Machine-learning estimates for real and hypothetical materials

formula; method; remark; V_t shift [V]
amorphous SiO₂–HfO₂ dielectric stack incorporating a layer of Sm–Ga–O with cation fractions of 75% Sm and 25% Ga; ML-DFT-r2SCAN; "a learned potential made the glass; this method failed a lab check; the HfO2 is largely crystalline"; -0.39
amorphous SiO₂–HfO₂ dielectric stack incorporating a layer of Tb–Sn–O with cation fractions of 75% Tb and 25% Sn; ML-DFT-r2SCAN; "a learned potential made the glass; this method failed a lab check; the HfO2 is largely crystalline"; -0.33
amorphous SiO2/HfO2 with an oxide layer of 75% Sc and 25% Ca; ML-DFT-r2SCAN; "a learned potential made the glass; this method failed a lab check; the HfO2 is largely crystalline"; -0.33
amorphous SiO₂–HfO₂ dielectric stack incorporating a layer of Ca–Ge–O with cation fractions of 75% Ca and 25% Ge; ML-DFT-r2SCAN; "a learned potential made the glass; this method failed a lab check; the HfO2 is largely crystalline"; -0.69